Surrogate-model predictions for materials that may not exist (not calculations)

With ML-r2SCAN with HSE06 band edges, we obtain for PtPb₄ on top of c-BN(001) (remark: this method failed a lab check) a barrier height ΦBn of 3.1 eV.
With ML-DFT (r2SCAN), we obtain for C14 Ge1 Ta12 Zr7 (P31m) a bulk resistivity at room temperature of 29 uOhm cm.
With ML-hybrid DFT (HSE06), we obtain for an oxygen atom occupying a nitrogen lattice site (O_N) in Al5 C3 N1 (P6₃mc) (remark: further charges may be stable) a transition level ε(1+/0) measured from the VBM of 1.6 eV.
With ML-r2SCAN+rVV10, we obtain for K2PbMgSe4 (P-4b2) a ΔHf of -1.1 eV atom⁻¹.
With ML-DFT (r2SCAN), we obtain for the strontium vanadium nitride Sr₂VN₃ (C2/c) an εs of 18.
With ML-r2SCAN+rVV10 with HSE06 band edges, we obtain for an arsenic atom occupying a germanium lattice site (As_Ge) in Ge1 Sr1 Te2 (R3̄m) (remark: further charges may be stable) a transition level ε(1+/0) measured from the VBM of 1.1 eV.
Calculations on Cu2 Ge1 Mn1 O4 (Pc) with ML-r2SCAN+U and HSE06 yield an ε∞ of 4.4.
Calculations on Am3 Cs4 I3 O18 Rb2 (I4₁/amd) with ML-DFT (r2SCAN) yield a mh of 12 m_0.
Calculations on the Mg-Pd-Pt-Zn compound Mg₂PdPt₃Zn₄ (P4̄m2) with ML-DFT (r2SCAN) yield a bulk elastic modulus of 133 GPa.
With ML-RPBE, we obtain for the α-Zr₅Si₄(110) surface an E_ads(O) from RPBE of -2.7 eV.
Calculations on a-AlO₀.₂₈N₀.₈₁ with ML-r2SCAN+rVV10 (remark: a learned potential made the glass) yield a mass density of 3.1 g/cc.
Calculations on the titanium vanadium cobalt nitride Ti₄VCoN₆ (P1) with ML-DFT (r2SCAN) yield a bulk elastic modulus of 272 GPa.
With ML-r2SCAN+rVV10, we obtain for a-S₈₄Ge₁₀Te₆ (remark: a learned potential made the glass) a mass density of 2.5 g/cc.
Calculations on amorphous Sn88Ga12 oxide with ML-r2SCAN+rVV10 (remark: a learned potential made the glass) yield a mass density of 6.5 g/cc.
With ML-RPBE, we obtain for a (100) slab of palladium germanide Pd₅Ge₃ (Pbam) a RPBE adsorption energy of NH of 0.8 eV.
With ML-r2SCAN+rVV10 with HSE06 band edges, we obtain for cubic GeTe(100) grown on tetragonal MgF₂(100), fit 2 a valence band discontinuity ΔEv (positive if higher in GeTe) of 6.9 eV.